DySBr (R3̄m) is known to have a room-temperature ML-estimated c-axis lattice constant of 49.0 angstroms. CaFe₂As₁.₆₅P₀.₃₅ (I4/mmm) is known to have a room-temperature ML-estimated c-axis lattice constant of 13.3 angstroms. La₀.₉₇Y₀.₀₃SeF (P6₃/mmc) is known to have a room-temperature ML-estimated c-axis lattice constant of 10.1 angstroms. LuCo₂B₂C (I4/mmm) is known to have a room-temperature ML-estimated c-axis lattice constant of 6.5 angstroms.